{"formula": "Al2Na6BaTe8", "sg": "C2/c, no. 15", "xc": "ML-r2SCAN and r2SCAN+rVV10", "ε_inf": 5.53}
{"formula": "Ca4AsNSe(110)", "sg": "Cmcm, no. 63", "case": "from the bulk band edges", "xc": "ML-HSE", "VBM depth below vacuum [eV]": 2.35}
{"formula": "Mn5Ni3Sn2Sb10O30", "sg": "C2/c", "xc": "ML-r2SCAN+U", "B0 [GPa]": 85}
{"formula": "AuMoNi4CuFe4Ti", "sg": "Fm-3m, no. 225", "xc": "ML-r²SCAN", "E_form [eV/atom]": -0.01}
{"formula": "PbRa2BaF8(112)", "sg": "I4/mmm, no. 139", "xc": "ML-r²SCAN", "γ_surf [J/m^2]": 0.35}
{"formula": "amorphous Zr87Sc13 oxide", "xc": "ML-r²SCAN", "remark": "a learned potential made the glass", "static dielectric constant": 23.8}
{"formula": "FeAsS4(011)", "sg": "I222, no. 23", "xc": "ML-r2SCAN+rVV10", "VBM depth below vacuum [eV]": 6.19}
{"formula": "AlNi5Ge", "sg": "P4/mmm, no. 123", "xc": "ML-GGA-PBEsol", "electron-phonon resistivity at 300 K [uOhm cm]": 15.3}